At the ML-r2SCAN level, Mn2GeSe3 (Cc) shows a Debye sound velocity v_D of 1.71 km/s. At the ML-r2SCAN+rVV10 level, orthorhombic AgScCe2Te4 (Fmm2, orthorhombic) shows a mean interband ε″ (800–2500 nm) of 6.6.